Approximate values from a learned model for possibly hypothetical materials.

ML-r2SCAN with HSE06's shift run on amorphous La52Si40Zr8 oxynitride with 32% N (remark: a learned potential made the glass; this method failed a lab check) finished: predicted Tauc gap = 3.89 eV